## amorphous Ta49Fe42Mg9 oxynitride with 30% N
ML-r2SCAN with HSE06's shift results
remark: a learned potential made the glass; this method failed a lab check
estimated Tauc gap: 3.40 eV